Estimated by a model fitted to DFT

We ran ML-estimated HSE06 on Sr on Hf's site next to Ti on Hf's site in HfZrO4 in Pc (an ordered alloy) (remark: shallow levels aren't counted) and found that its (0/-2) CTL above the VBM is 1.36 eV. We ran surrogate HSE06 on Bi substituting for C complexed with Sn substituting for C in 4H-carborundum and found that its E$_{bind}$ for neutral pair from neutral constituents (positive means attraction) is -0.04 eV. We ran ML-predicted r2SCAN on F migration by the interstitial mechanism in Rh in Fm-3m (fcc) and found that its migration barrier is 0.85 eV. When W substituting for Hf complexed with a Hf-site vacancy in ferroelectric orthorhombic hafnium(IV) oxide is calculated with surrogate HSE06, the E$_{bind}$ for (W$_\text{Hf}$-V$_\text{Hf}$)[0] from W$_\text{Hf}$[+2] + V$_\text{Hf}$[-2] (positive means attraction) is 1.17 eV. We ran ML-predicted HSE06 on Mg substituting for La complexed with a native O interstitial in A-type lanthanum sesquioxide and found that its E$_{bind}$ for (Mg$_\text{La}$-O$_\text{i}$)[-1] from Mg$_\text{La}$[-1] + O$_\text{i}$[0] (positive means attraction) is 0.33 eV. When a P-site vacancy complexed with a P-site vacancy in cubic gallium monophosphide is calculated with estimated HSE06, the E$_{bind}$ for (V$_\text{P}$-V$_\text{P}$)[-2] from V$_\text{P}$[-1] + V$_\text{P}$[-1] (positive means attraction) is 0.69 eV. We ran ML-predicted HSE06 on In on Si's site next to a vacancy of Si in Si2N2O in Cmc21 and found that its E$_{bind}$ for (In$_\text{Si}$-V$_\text{Si}$)[+1] from In$_\text{Si}$[0] + V$_\text{Si}$[+1] (positive means attraction) is 1.74 eV. When C substituting for O complexed with Y substituting for Ge in argutite (germanium(IV) oxide) is calculated with ML-predicted HSE06, the E$_{bind}$ for (C$_\text{O}$-Y$_\text{Ge}$)[-3] from C$_\text{O}$[-2] + Y$_\text{Ge}$[-1] (positive means attraction) is -1.25 eV. When Mn substituting for In complexed with P substituting for In in indium gallium zinc oxide in P2/m (ordered arrangement of the alloy atoms) is calculated with estimated HSE06 (remark: shallow levels aren't counted), the (+3/+2) CTL above the VBM is 0.41 eV. When Zn on a lattice site complexed with a K interstitial in c-elemental silicon is calculated with ML-HSE06, the E$_{bind}$ for (Zn$_\text{Si}$-K$_\text{i}$)[+1] from Zn$_\text{Si}$[0] + K$_\text{i}$[+1] (positive means attraction) is 0.51 eV. When B on Ga's site next to In on Ga's site in β-Ga2O3 in C2/m is calculated with ML-predicted HSE06, the E$_{bind}$ for neutral pair from neutral constituents (positive means attraction) is 0.16 eV. When As substituting for O complexed with Ge substituting for Ti in anatase titanium(IV) oxide is calculated with surrogate HSE06, the E$_{bind}$ for neutral pair from neutral constituents (positive means attraction) is 0.45 eV. We ran estimated HSE06 on Na substituting for Sr complexed with Ta substituting for Ti in tetragonal strontium titanium trioxide and found that its E$_{bind}$ for neutral pair from neutral constituents (positive means attraction) is 3.01 eV. We ran ML-estimated r2SCAN on vacancy-mediated vanadium diffusion on the C sublattice in rocksalt titanium(IV) carbide and found that its migration barrier is 4.71 eV. When O substituting for N complexed with P substituting for Ga in wurtzite gallium mononitride is calculated with surrogate HSE06 (remark: shallow levels aren't counted), the (+3/+1) CTL above the VBM is 1.81 eV. When Sn substituting for Mg complexed with a Cu interstitial in rocksalt magnesium monoxide is calculated with surrogate HSE06, the E$_{bind}$ for (Sn$_\text{Mg}$-Cu$_\text{i}$)[+4] from Sn$_\text{Mg}$[+2] + Cu$_\text{i}$[+2] (positive means attraction) is -1.56 eV.